Estimates for ideal, clean interfaces

Formula; Functional; Remark; Work of separation [J/m²]
Mg(10-11) grown on HfTe5(010); surrogate r2SCAN+rVV10; -; 0.77
InGaAs2(100) [zincblende (110)] grown on WSe2(0001); surrogate r2SCAN+rVV10; -; 0.3
Pm-3n Nb3Sn(110) on Fm-3m Co(110); surrogate r2SCAN+rVV10; -; 4.53
Pbam Ru5Si3(100) on Pnma PbBr2(001); surrogate r2SCAN+rVV10; this method failed a lab check: work of separation; 1.12
BaSnO3(100) grown on YCuO2(11-20); surrogate r2SCAN+rVV10; -; 1.75
Pm-3n W(111) on P21/c Co2Al9(101); surrogate r2SCAN+rVV10; -; 4.9
CaCl2(100) grown on Ba2SnO4(001); surrogate r2SCAN+rVV10; -; 0.22
LiTl(110) grown on Fe3C(010); surrogate r2SCAN+rVV10; -; 2.06
Dy2O2Te(101) grown on K2Se3(110); surrogate r2SCAN+rVV10; -; 0.55
trigonal SiO2(10-10) grown on KAuO2(011); surrogate r2SCAN+rVV10; -; 1.5
Al(110) grown on Mo(111); surrogate r2SCAN+rVV10; -; 4.55
Pm-3m BaNbO3(111) on Fd-3m LuIr2(111); surrogate r2SCAN+rVV10; -; 3.09
Na(110) grown on KMgF3(110); surrogate r2SCAN+rVV10; this method failed a lab check: work of separation; 0.43
bcc W(110) grown on ZnF2(110); surrogate r2SCAN+rVV10; this method failed a lab check: work of separation; 1.08
P3121 Te(10-10) on I4/mmm Ba2ZrO4(110); surrogate r2SCAN+rVV10; -; 0.44
HoRh(100) grown on triclinic HfZrO4(101) [baddeleyite (-101)]; surrogate r2SCAN+rVV10; this method failed a lab check: work of separation; 2.19
Tm2O2S(0001) grown on SiC(111)A (F-43m); surrogate r2SCAN+rVV10; -; 3.15
Ni3S2(21-31) grown on Al(111); surrogate r2SCAN+rVV10; -; 1.46
TaN(11-20) (P-62m) grown on tetragonal BaTiO3(100); surrogate r2SCAN+rVV10; this method failed a lab check: work of separation; 0.89
ThSe(100) grown on ZnCr2O4(100); surrogate r2SCAN+rVV10; this method failed a lab check: work of separation; 3.29
TaSe3(001) grown on ZnP2(001); surrogate r2SCAN+rVV10; this method failed a lab check: work of separation; 0.51
monoclinic HfZrO4(001) [ferroelectric hafnia (100)] grown on SiO2(100) (I-42d); surrogate r2SCAN+rVV10; -; 2.49
V(100) grown on CsAu(110); surrogate r2SCAN+rVV10; this method failed a lab check: work of separation; 1.52
HfRu(100) grown on CoSi2(110); surrogate r2SCAN+rVV10; -; 4.67
TmAu(111) grown on MoB2(10-14); surrogate r2SCAN+rVV10; -; 2.8
cubic TaN(100) grown on Li(100); surrogate r2SCAN+rVV10; -; 1.62
Cd2GeAs4(001) grown on Ca2Ta2O7(100); surrogate r2SCAN+rVV10; -; 0.82
Pt3Si(11-1) grown on Ti2N(110); surrogate r2SCAN+rVV10; -; 5.44
NbP(001) grown on Pd2Ge(10-10); surrogate r2SCAN+rVV10; -; 4.15
Co2MnGa(100) grown on NbIr3(111); surrogate r2SCAN+rVV10; -; 5.41
R-3m Y2C(0001) on F-43m BP(111)A; surrogate r2SCAN+rVV10; this method failed a lab check: work of separation; 3.04
Cr(100) grown on Pr(0001); surrogate r2SCAN+rVV10; -; 2.31